Surrogate-model predictions

Fd-3m MgAl2O4(100) on Fddd Sc2Se3(001); surrogate r2SCAN+rVV10; ideal work of separation: 1.54 J m-2
P-6m2 MoP(10-10) on P4/mmm FePd(101); surrogate r2SCAN+rVV10; ideal work of separation: 3.34 J m-2
cubic TaC(100) deposited on cubic SnF3(100); surrogate r2SCAN+rVV10 (remark: this method failed a lab check: work of separation); ideal work of separation: 1.05 J m-2
orthorhombic Zr3AlN(001) deposited on antifluorite Ir2P(111); surrogate r2SCAN+rVV10; ideal work of separation: 4.15 J m-2
hexagonal Tc(10-10) deposited on cubic Laves phase YNi2(111); surrogate r2SCAN+rVV10; ideal work of separation: 3.89 J m-2
tetragonal CuInSe2(110) deposited on orthorhombic LaScO3(001); surrogate r2SCAN+rVV10; ideal work of separation: 1.15 J m-2
orthorhombic V2C(111) deposited on tetragonal Ca4Sb2O(001); surrogate r2SCAN+rVV10 (remark: this method failed a lab check: work of separation); ideal work of separation: 1.52 J m-2
cubic YMg(110) deposited on cubic ZrN(100); surrogate r2SCAN+rVV10; ideal work of separation: 2.24 J m-2
Pt3Sn(111)–La-terminated La2SiO5(010) (X1 oxyorthosilicate type) interface; surrogate r2SCAN+rVV10 (remark: this method failed a lab check: a work of adhesion's change between two substrates); ideal work of separation: 0.98 J m-2
Cd(0001)–NaCl(001) (rock salt type) interface; surrogate r2SCAN+rVV10 (remark: this method failed a lab check: a work of adhesion's change between two substrates); ideal work of separation: 0.29 J m-2
P63/mmc Ti(0001) on Fd-3m ScNi2(100); surrogate r2SCAN+rVV10; ideal work of separation: 4.23 J m-2
Pm-3m FeCo(110) on I-4 ZnIn2Se4(100); surrogate r2SCAN+rVV10 (remark: this method failed a lab check: work of separation); ideal work of separation: 1.55 J m-2